Values estimated by a neural network for possibly hypothetical materials (not first-principles results):

Mg$_2$PdO$_4$ (Pbam, no. 55), calculated at 300 K by ML-r2SCAN → median speed (heat carriers) 4.07 km/s
HfOF$_2$ (C222$_1$, no. 20) by ML-r2SCAN+rVV10 → vibrational free energy (100 K) 58.9 meV/atom
VAg$_{24}$As$_7$Se$_{32}$ (P3$_2$, no. 145) by ML-r2SCAN → hole Frohlich coupling 0.83
CrGa$_3$Se$_4$ (P6$_3$mc, no. 186) by ML-r2SCAN+rVV10 → longitudinal sound speed 3.33 km/s
RaZnV$_2$O$_7$ (P2$_1$/c, no. 14) by ML-r2SCAN → vibrational free energy (50 K) 67.6 meV/atom
interface of In$_{0.1875}$Al$_{0.8125}$P$_{0.8125}$Sb$_{0.1875}$ with gallium arsenide on a (001) Al$_{0.5}$Ga$_{0.5}$P substrate by ML-HSE06 + spin-orbit coupling → estimated second layer's gap 1.40 eV
La$_3$TaO$_7$(100) on calcium cyanamide (01$\bar{1}$2) by ML-r2SCAN+rVV10 → interface dipole -1.70 eV
SrNbAl3Mo10O23 (P63/mmc) by ML-r2SCAN+U → mean field temperature 617 K
RbSm$_3$GeS$_7$ (P6$_3$, no. 173), calculated at 300 K by ML-r2SCAN → lattice thermal conductivity in 100 nm grains 1.23 W/(m K)
AgZn$_3$Al$_2$ (Pmc2$_1$, no. 26) by ML-r2SCAN → volume 15.5 Å³ per atom
SrCaY2Pd10Pt10 (C2) by ML-r2SCAN → resistivity times mean free path along best axis 12.9 ×10⁻¹⁶ Ω m²
Ce$_2$MnVSi$_6$ (Pm$\bar{3}$n, no. 223) by ML-r2SCAN → density 5.47 g/cm³